## TeSe3B [P1]
ML-r2SCAN+rVV10 results
shear elastic modulus: 10.8 GPa

## InAl4YAcN7 [Imma]
ML-r2SCAN results
shear elastic modulus: 100 GPa

## IrPt2As [P6/mmm]
ML-r2SCAN results
shear elastic modulus: 40.6 GPa

## Cs3C2SeF15 [R-3m]
ML-r2SCAN results
shear elastic modulus: 4.81 GPa

## VTa5C6 [C2/m]
ML-r2SCAN results
shear elastic modulus: 229 GPa

## BaRh2In [R-3m]
ML-r2SCAN results
shear elastic modulus: 26.0 GPa

## Sn3Lu6KSbO15 [R3m]
ML-r2SCAN+rVV10 results
shear elastic modulus: 36.7 GPa

## yttrium monoselenide [Fm-3m]
ML-r2SCAN+rVV10 results
shear elastic modulus: 35.8 GPa

## Ca3As2P [P-62m]
ML-r2SCAN+rVV10 results
shear elastic modulus: 34.8 GPa

## Li7ZrCoSi28Ni18 [R-3m]
ML-r2SCAN results
shear elastic modulus: 73 GPa

## Au2Y2Ca [P4/mbm]
ML-r2SCAN results
shear elastic modulus: 14.6 GPa

## SmV2O9I [Pbcm]
ML-r2SCAN results
shear elastic modulus: 36.5 GPa

## ZnUAsN [C2/m]
ML-PBEsol results
shear elastic modulus: 50 GPa

## Ba3Cr5GePd2O22 [P-31c]
ML-r2SCAN results
shear elastic modulus: 26.3 GPa

## SnCoLi2O4 [C2]
ML-r2SCAN+U results
shear elastic modulus: 63 GPa

## NbFe3Al [Cmcm]
ML-r2SCAN results
shear elastic modulus: 72 GPa

## Co5FeZn2Mn2 [I4/mmm]
ML-r2SCAN results
shear elastic modulus: 92 GPa

## HgRb2Te2 [Ibam]
ML-r2SCAN+rVV10 results
shear elastic modulus: 6.6 GPa

## AuMgYO3 [P21/c]
ML-r2SCAN+U results
shear elastic modulus: 42.8 GPa

## ZnAl4Mg3N4O4 [Pmn21]
ML-r2SCAN+rVV10 results
shear elastic modulus: 83 GPa

## Na5C4S2 [P21/m]
ML-r2SCAN results
shear elastic modulus: 26.1 GPa

## GaTa6La6Si5 [P-4m2]
ML-r2SCAN results
shear elastic modulus: 38.9 GPa

## SnGaInHgP4 [I-4]
ML-r2SCAN+rVV10 results
shear elastic modulus: 36.7 GPa

## Na4Ba2S [I4/mmm]
ML-r2SCAN results
shear elastic modulus: 5.8 GPa